A fitted model's guesses for materials that may not exist (not simulated directly):

[ML-r²SCAN] Hf2MnPd3 [P63/mmc]: formation energy = -0.54 eV per atom
[ML-r²SCAN] SrCoOsO₅ [P1̄]: formation energy = -1.79 eV per atom
[ML-r²SCAN] MoTaH glass (atomic ratio Mo:Ta:H = 46:41:13, 1.946 g/cc) (remark: a learned potential made the glass): static relative permittivity = 17.2
[ML-DD-RSH-CAM] Ba₁₆Zr₇MoO₃₂ [P4/mmm], zirconium self-interstitial (Zrᵢ) (remark: further charges may be stable): (0/−) charge transition level above the VBM = 3.73 eV
[ML-r²SCAN+rVV10] non-crystalline HfB (atomic ratio Hf:B = 96:4, 3.218 g/cc) (remark: a learned potential made the glass): ΔE_f = 0.34 eV per atom
[ML-r²SCAN] TiRhSi2 [Pnma]: plasma frequency ω_p = 2.48 eV
[ML-r²SCAN] Fr₂TiAs₂ [Ibam]: average LTC at 300 K excluding isotope scattering, from r2SCAN Boltzmann transport calculations = 1.06 W/m-K
[ML-r²SCAN+rVV10] TiSe₂/1L Sb₂Te₃ contact: work of separation without relaxation = 0.27 J m⁻²
[ML-r²SCAN] La₃Sc₅IrPt₅ [P4/mmm]: electrical resistivity at 300 K = 40.4 μΩ cm
[ML-r²SCAN] ZrNi₃ in contact with 6H-SiC(0001̄): interface energy = 1.32 J m⁻²
[ML-r²SCAN+rVV10] Cu3Au(111) on BaF2(111) (fluorite structure) (remark: this method failed a lab check): interfacial cleavage energy = 0.48 J m⁻²
[ML-r²SCAN+rVV10] CoSi₂(111)/1L α-In₂Se₃ (tetrahedral In down) contact: work of separation without relaxation = 0.31 J m⁻²